Estimates, from a fitted model

# ML-estimated average volume per atom [Å³/atom]
K4Y2Ti2O9, 15.77
Sc2GeO4, 12.60
TiBaSi4O11, 13.31
CuZnSe2O8, 12.66
SrNa6O4, 14.83
K2AgGa3Se6, 27.3
CuK2H4, 17.30
Si2Ni3Rh8, 12.82
NiBaSi2O6, 13.02
NbH6Hf2SeCl5, 18.22
orthorhombic NiNbRb2S4 (Fddd), 27.6
Ni0.01Pt0.99Te2, 24.4
EuAsO3, 13.88
Mg2Ho, 25.6
Ag3Nb2K3S8, 26.1
Tb3S4O12F, 14.76